Machine-learning estimates for real and hypothetical materials (not first-principles results):

[ML-r²SCAN] amorphous SiO2/HfO2 with an oxide layer of 75% La and 25% Te (remark: a learned potential made the glass; this method failed a lab check; the HfO2 is largely crystalline): threshold voltage shift = -0.62 V
[ML-r²SCAN with hybrid band edges] a-BScO3/ML MoS2 interface (remark: a learned potential made the glass; this method failed a lab check): electron injection barrier = 2.8 eV
[ML-r²SCAN] AuGa2 deposited on AlAs(110): interface energy per unit area = 0.8 J/m2
[ML-r²SCAN with HSE06 band edges] Ti2Cu3 on c-BN(110) (remark: this method failed a lab check): electron injection barrier = 3.2 eV
[ML-r²SCAN] Hf3Nb/a-Al2O3, interfacial oxygen 7 nm⁻² (remark: a learned potential made the glass): work of separation with slabs frozen at the interface geometry = 2.5 J/m2
[ML-HSE06 on a learned potential's paths] BeIn2SiO6 [P-1], Be migration by the vacancy mechanism, charge: 2, path: the easiest: migration barrier Em = 2.4 eV
[ML-r²SCAN+rVV10] RbNbSeO [P63mc]: modulus of elasticity in shear = 51 GPa
[ML-r²SCANh] SrCaLaGdO6 [Pc]: high-frequency dielectric constant = 3.9
[ML-r²SCAN+rVV10] melt-quenched amorphous Ge0.53Se0.28Te0.19 (remark: a learned potential made the glass): mass density = 5.1 g cm⁻³
[ML-r²SCAN] Y2MgAl2 [P4/mbm], (211) surface: vacuum work function = 3.6 eV
[ML-r²SCAN] LaMnRuP2 [I-4m2]: plasma frequency = 2.6 eV
[an ML model of a dielectric-dependent hybrid + spin-orbit coupling] junction between Na0.5K0.5TaO3 and SrSnO3 on CaHf0.75Ti0.25O3(001) (remark: this method failed a lab check): valence band offset of K0.5Na0.5TaO3 with respect to SrSnO3 = 0.5 eV
[ML-HSE06] Ca5MgS6 [C2/m]: high-frequency dielectric constant = 4.6
[ML-r²SCAN+rVV10] Ba4CuAgBi2 [P4/mmm], temperature: 300: isotropic average of the lattice thermal conductivity tensor at 300 K without isotopic disorder (phonon Boltzmann equation, r2SCAN meta-GGA) = 0.8 W m⁻¹ K⁻¹
[ML-PBEsol+U] CaNiO2 [P4/mmm]: static relative permittivity = 17
[ML-r²SCAN+rVV10 with HSE06 band edges] Cd(0001) bonded to SiO2(110) (rutile structure): electron injection barrier = 2.5 eV
[ML-r²SCAN] Mg2Rh3Ga9 [C2/c], (310) surface: E_surf = 1.2 J/m2
[ML-r²SCAN] Bi3Cu/a-SiO2 (remark: a learned potential made the glass): work of separation with slabs frozen at the interface geometry = 0.0 J/m2
[ML-HSE06] Pa2SbMo3O15 [Pmmm] (remark: without LO-TO splitting): highest optical phonon frequency at Γ = 934 cm⁻¹
[ML-HSE06] Tl2Ca2Te3 [R-3m], thallium-on-tellurium antisite (TlTe) (remark: further charges may be stable): acceptor ionization energy (−1/0) = 0.6 eV
[ML-r²SCAN on a learned potential's paths] CdTe [F-43m], tellurium hopping between interstitial positions, path: the easiest: migration barrier Em = 0.1 eV
[ML-r²SCAN+rVV10] bilayer AgI2Cl (remark: this method failed a lab check): work of separation W_sep = 0.26 J/m2
[ML-r²SCAN] CaSeO4 [P3121], (01-12) surface, from the bulk band edges: ionization potential (IP) = 8.2 eV
[an ML model of a learned potential] amorphous Si14Se76S10: mass density = 3.5 g cm⁻³
[ML-r²SCAN+U] CaCu6Ni3O10 [P-1]: effective hole mass = 2.3 m_e
[ML-r²SCAN+rVV10] P-3m1 SnS2(0001) on P42/mnm ZnSb2O6(101), fit 2 (remark: this method failed a lab check): W_sep = 0.3 J/m2
[ML-r²SCAN+rVV10] melt-quenched amorphous Se0.7Ge0.23S0.07 (remark: a learned potential made the glass): elastic modulus = 13 GPa
[ML-r²SCAN with HSE06 band edges] ordered Na2Mg0.75Zn0.25O2 [P63/m], zinc self-interstitial (Zn_i), under the most favorable growth conditions for the defect (remark: further charges may be stable): defect formation energy with EF halfway between the VBM and CBM = 1.1 eV
[ML-r²SCAN+rVV10] melt-quenched amorphous Te0.47Zr0.35Hf0.1Si0.08O2 (remark: a learned potential made the glass): elastic modulus = 68 GPa
[ML-r²SCAN] La2Pt4ScP3 [P-4m2]: bulk modulus K = 139 GPa
[ML-r²SCAN and r²SCAN+rVV10] KBaVS4 [Pnma]: high-frequency dielectric constant = 5.0
[ML-r²SCAN] AgGaSn5 [Cmc21]: ΔEf = 0.1 eV per atom